Li₄YIrO₆ (C2)
functional: ML-DFT-r2SCAN
spacing of the two lowest conduction bands in the spin channel of the CBM: 0.1 eV

Y₄AsSe₃ (I4/mmm)
functional: ML-DFT-r2SCAN
modulus of hydrostatic compression: 82 GPa